Task: estimate the ML-r²SCAN result for BiZr (Cmcm).
Answer: Debye sound velocity v_D 2.5 km/s